Estimated by a model fitted to DFT

Q: What does ML-predicted r²SCAN+rVV10 give for vacancy-ordered double perovskite Cs2ZrCl6 (100) on cubic Lu2Ti2O7 (100)?
A: The ideal work of separation is 0.66 J m⁻².

Q: What does ML-predicted r²SCAN+rVV10 give for Pnma TiSi(210) on Pm-3n Mo3Ge(100)?
A: The ideal work of separation is 4.07 J m⁻².

Q: What does ML-predicted r²SCAN+rVV10 give for Im-3m V(110) on Fd-3m MgIn2S4(100) (remark: this method failed a lab check: work of separation)?
A: The ideal work of separation is 2.52 J m⁻².

Q: What does ML-predicted r²SCAN+rVV10 give for hcp Er (0001) on tetragonal MnIr (110)?
A: The ideal work of separation is 3.8 J m⁻².

Task: estimate the ML-predicted r²SCAN+rVV10 result for Ba(110) on Ga-ended Ti2GaC(0001) (211 MAX structure) (remark: this method has passed no lab check, and failed one on pairs that react).
Answer: ideal work of separation 1.87 J m⁻²

Q: What does ML-predicted r²SCAN+rVV10 give for the TaC (001)/Ca (001) interface (remark: this method has passed no lab check, and failed one on pairs that react)?
A: The ideal work of separation is 1.52 J m⁻².

Task: estimate the ML-predicted r²SCAN+rVV10 result for bcc Mo (100) on hexagonal La (0001).
Answer: ideal work of separation 3.28 J m⁻²

Q: What does ML-predicted r²SCAN+rVV10 give for cubic Fe (111) on orthorhombic HfTe5 (010)?
A: The ideal work of separation is 1.38 J m⁻².

Task: estimate the ML-predicted r²SCAN+rVV10 result for Pm-3m Ni3Ge(111) on I4/mmm In(101).
Answer: ideal work of separation 2.23 J m⁻²

Task: estimate the ML-predicted r²SCAN+rVV10 result for hexagonal Re (0001) on orthorhombic InS (010) (remark: this method failed a lab check: work of separation).
Answer: ideal work of separation 2.75 J m⁻²

Task: estimate the ML-predicted r²SCAN+rVV10 result for tetragonal CoSn2 (101) on δ-NbN (100).
Answer: ideal work of separation 1.42 J m⁻²

Q: What does ML-predicted r²SCAN+rVV10 give for P63/mmc Ti(0001) on Cmce CoGe2(111)?
A: The ideal work of separation is 4 J m⁻².

Q: What does ML-predicted r²SCAN+rVV10 give for monoclinic NbAs2 (001) on hexagonal Sc5Ge3 (10-10)?
A: The ideal work of separation is 3.11 J m⁻².

Q: What does ML-predicted r²SCAN+rVV10 give for tetragonal Th2N2Te (101) on zircon-type HfSiO4 (110)?
A: The ideal work of separation is 0.74 J m⁻².

Task: estimate the ML-predicted r²SCAN+rVV10 result for I-43d Y2C3(110) on Pnma Sr3SiO(001) (remark: this method failed a lab check: work of separation).
Answer: ideal work of separation 1.97 J m⁻²

Q: What does ML-predicted r²SCAN+rVV10 give for orthorhombic NiGe (001) on monoclinic NbTe2 (20-1)?
A: The ideal work of separation is 0.81 J m⁻².

Task: estimate the ML-predicted r²SCAN+rVV10 result for I4/mmm TaNi2(001) on P63mc BeO(10-10) (remark: this method failed a lab check: work of separation).
Answer: ideal work of separation 1.19 J m⁻²

Task: estimate the ML-predicted r²SCAN+rVV10 result for trigonal Si3N4 (10-10) on marcasite-type OsSb2 (110).
Answer: ideal work of separation 1.23 J m⁻²

Task: estimate the ML-predicted r²SCAN+rVV10 result for Fm-3m VH2(110) on I-42d CdSnP2(110) (remark: this method failed a lab check: work of separation).
Answer: ideal work of separation 1.7 J m⁻²

Task: estimate the ML-predicted r²SCAN+rVV10 result for A15 Nb3Te (100) on bcc Ta (110).
Answer: ideal work of separation 3.93 J m⁻²

Task: estimate the ML-predicted r²SCAN+rVV10 result for cubic ScPt3 (100) on cubic KMgF3 (100) (remark: this method failed a lab check: work of separation).
Answer: ideal work of separation 1.04 J m⁻²

Task: estimate the ML-predicted r²SCAN+rVV10 result for fcc Cu (100) on tetragonal MnPd (001).
Answer: ideal work of separation 3.02 J m⁻²

Task: estimate the ML-predicted r²SCAN+rVV10 result for C40 TaGe2 (0001) on hexagonal MoSe2 (0001) (remark: this method failed a lab check: work of separation).
Answer: ideal work of separation 0.68 J m⁻²

Task: estimate the ML-predicted r²SCAN+rVV10 result for P63mc BeO(10-10) on Pmc21 AlGaN2(110) [wurtzite (10-10)].
Answer: ideal work of separation 1.1 J m⁻²